Rough figures, taken from calculations and perturbed at random

At the approximate HSE06 level, B on N's site next to B on N's site in h-BN (P63/mmc) (remark: B_N(+1) may not be converged) shows a pair binding energy for (B_N-B_N)¹⁺ formed from B_N⁰ + B_N¹⁺ (positive means attraction) of 3.24 eV.